Compound  Symmetry  System  Theory  VBM depth below vacuum [eV]
Zn2ZrO4  Imma  (001) surface  ML-DFT (r2SCAN)  6.03
V3Si2O8(100) surface  C2, No. 5  -  ML-DFT (r2SCAN)  4.71